Estimates for ideal, clean interfaces

Formula & Method & Remark & Work of separation [J/m²] \\
\hline
Pm-3m NbIr3(100) on Fm-3m Fe3Al(100) & ML-estimated r2SCAN+rVV10 & - & 6.18 \\
P63/mmc Co(0001) on R-3m Bi2Te2Se(0001) & ML-estimated r2SCAN+rVV10 & this method failed a lab check: work of separation & 1.09 \\
I41/amd Sn(110) on Cmcm Zr3AlN(001) & ML-estimated r2SCAN+rVV10 & - & 2.24 \\
R-3m HgIn(10-14) on Pm-3n Nb3Au(100) & ML-estimated r2SCAN+rVV10 & - & 2.62 \\